Crystal  Space group  Theory  Optical anisotropy Δn
GaNbO4  C2/m  ML-HSE06, of the electrons alone, at long wavelengths  0.095
Ba$_{3}$La$_{2}$O$_{6}$ (barium lanthanum oxide)  P$\bar{1}$  ML-DFT-r2SCAN  0.034
RhUO3  Pnma  ML-DFT-HSE06  0.202
Sr$_{3}$NiMoO$_{7}$ (strontium nickel molybdenum oxide)  P$\bar{1}$  ML-r²SCAN+U and PBEsol+U  0.035
CdBa$_{2}$Te$_{2}$F$_{2}$  P$\bar{4}$m2  ML-r²SCAN and r²SCAN+rVV10  0.260
Tl$_{2}$Zn$_{4}$Te$_{2}$Se$_{5}$  P4/mbm  ML-r²SCAN and r²SCAN+rVV10  0.103
RuFeMnMg$_{2}$NaO$_{10}$  P2/c  ML-DFT-HSE06  0.465
TaMgAsO$_{6}$  P$\bar{3}$1c  ML-DFT-HSE06  0.287
Tl$_{2}$MgSe$_{2}$O$_{6}$  R$\bar{3}$m  ML-DFT-r2SCAN  0.101
TiLiOF  Pc  ML-DFT-HSE06  0.834
ZnSr$_{2}$TeO$_{6}$  Fm$\bar{3}$m  ML-r²SCAN+U  0.000
ordered MgSe$_{0.2}$S$_{0.8}$  R3m  ML-DFT-HSE06  0.001
In$_{6}$Mg$_{4}$O$_{12}$S  Pc  ML-DFT-r2SCAN  0.037
TaVO5  P4/nmm  ML-DFT-HSE06  0.110
Ra6Mo3O14  P3  ML-DFT-HSE06  0.029
Ba$_{4}$Ta$_{2}$O$_{9}$ (barium tantalum oxide)  P$\bar{3}$c1  ML-r²SCAN, of the electrons alone, at long wavelengths  0.063
Ba$_{2}$CrH$_{7}$ (barium chromium hydride)  P$\bar{3}$m1  ML-r²SCAN and PBEsol+U  0.021
H$_{35}$C$_{34}$BrO$_{8}$  P6$_{3}$/mmc  ML-r²SCAN and r²SCAN+rVV10  0.191
SnFeP$_{3}$O$_{11}$  R$\bar{3}$c  ML-DFT-HSE06  0.016
Ca$_{3}$Li$_{4}$Ge$_{2}$N$_{6}$  C2/m  ML-r²SCANh, of the electrons alone, at long wavelengths  0.081
Ba$_{3}$Gd$_{2}$P$_{4}$O$_{16}$  P2$_{1}$/c  ML-DFT-r2SCAN  0.029
ordered In$_{0.25}$Al$_{0.75}$Sb  I$\bar{4}$2m  ML-DFT-HSE06  0.006
Bi$_{2}$W$_{3}$O$_{16}$Se$_{2}$  C2/c  ML-DFT-r2SCAN  0.141
Ba$_{3}$InRhO$_{6}$ (barium indium rhodium oxide)  R$\bar{3}$c  ML-DFT-r2SCAN  0.234